Estimates, from a fitted model

# ML-estimated refractive index; ML-estimated mean atomic volume [Å³]; ML-estimated band-gap energy [electronvolts]; ML-estimated zero-frequency dielectric constant; ML-estimated Debye temperature θ_D [K]
TiS1.96Se0.04 4.05 19.3 0.70 101 326
NaBe2AuO3F2 1.75 11.4 2.78 6.7 367
Ta0.5P0.5F5 1.35 14.6 7.39 4.19 201
Na8Be2GaSb2As3 3.02 24 1.19 13.2 262
PtAlSiO4(OH) 1.91 10.0 3.55 7.4 527
Hf3Ni2H9I3Cl4 2.18 17.7 2.32 7.8 192
Ba3Fe2Si3O12 1.80 14.4 2.93 10.2 425
K2NiCl4(H2O)2 1.60 17.0 3.95 5.3 254
Tl2Mn2(SeO4)3 1.87 15.2 3.02 11.5 240
BaFe(BO3)2 1.88 12.0 2.24 10.3 394
LaN0.9118P0.0282 2.79 18.8 1.26 96 349
NaGaSe2 2.37 24 2.93 11.9 207
ZrI4 2.43 41 2.38 6.9 113
GeH4Se3 2.23 18.7 2.62 8.1 168
Rb3Ga2Br9 1.72 35 3.90 6.2 126
K2CdI4 1.83 42 3.61 6.4 109
K2SiCl6 1.63 26 5.40 6.2 198
FeC3O3 1.79 14.6 3.41 5.3 348
TiAg2Br6 2.32 28 1.72 10.5 131
Fe3Ga2(SiO4)3 (Ia-3d) 1.87 9.8 3.07 11.0 625
NaCr2FeO8 2.14 13.6 1.54 10.4 376
Al2Zn3Co6Ge6O24 1.91 10.8 3.32 9.9 531
Na6Sm3Ag4Pd2F27 1.54 13.8 2.96 7.3 286
LiCCl5 1.65 23 5.67 4.50 195